Surrogate-model predictions

tantalum phosphide (101) [I41md]/gold(111) [Fm-3m] interface
functional: estimated r2SCAN+rVV10
work of separation (WoS): 2.6 J m⁻²

MnPd(001) [P4/mmm]/indium phosphide (110) [F-43m] interface
functional: estimated r2SCAN+rVV10
remark: this method failed a lab check: work of separation
work of separation (WoS): 2.4 J m⁻²

titanium carbide (100) [Fm-3m]/TaMoN(001) [P4/nmm] interface
functional: estimated r2SCAN+rVV10
work of separation (WoS): 4.4 J m⁻²